These calculated values have been blurred a little, so none is exact.

Our approximate HSE06 estimate of the binding energy (positive if they attract) (between neutral defects) for Al on Ga's site next to Ge on Ga's site in wurtzite GaN (P63mc) is about -0.59 eV.
The table lists the approximate r²SCAN+rVV10 with HSE06 band edges hole barrier from the lower sheet into the upper for a SnSe2/antimonene van der Waals heterostructure (remark: unreliable, as it has next to no gap; this method failed a lab check: barrier for holes) as about 1.02 eV.
Result for the C_i–Te_Si pair in diamond cubic Si (Fd-3m, cubic) (remark: the host may rearrange around Te_Si–C_i(+1); the host may rearrange around Te_Si–C_i(0)), approximate r2SCAN level, transition level above valence band (+1/0): 0.4 eV.
For the binding energy (positive if they attract) (Ge_Si(0) + S_O(+2) + h⁺ → Ge_Si–S_O(+3)) of the S_O–Ge_Si pair in alpha-quartz SiO2 (P3221, trigonal) (remark: Ge_Si–S_O(+3) may not be converged; the host may rearrange around Ge_Si–S_O(+3); S_O(+2) may not be converged; the host may rearrange around S_O(+2)), approximate HSE06 yields 1.32 eV.
Property: segregation energy at the deepest site; system: the W(Cu) alloy at 450 K; approximate r2SCAN value: about -1.86 eV.
Turning to the N_O–La_Hf pair in baddeleyite-type HfO2 (remark: La_Hf–N_O(0) has rearranged away from the named sites; the host may rearrange around La_Hf–N_O(0)), the approximate r2SCAN binding energy (positive if they attract) (La_Hf(-1) + N_O(+1) → La_Hf–N_O(0)) amounts to about 0.76 eV.
Based on approximate HSE06, the valence band offset (Al0.25Ga0.75As less GaAs) for the Al0.25Ga0.75As/GaAs(001) heterojunction is estimated at about 0.03 eV.
The short answer is that the approximate HSE06 with spin–orbit coupling electron barrier from the first layer into the second for GaSb/In0.625Al0.375As0.5625Sb0.4375 on GaSb(001) is -0.26 eV.
In approximate r2SCAN, the segregation energy (from the interior of In0.25Ga0.75N) associated with sulfur occupying the nitrogen site at the boundary between the In0.25Ga0.75N layer and the underlying GaN(0001) (2.85×10¹⁴/cm²) is -0.08 eV.
With approximate HSE06, the segregation energy (from the interior of Si) for C substituting for Si at the interface between GaP and the Si(001) substrate (1.69×10¹⁴/cm²) is -0.4 eV.
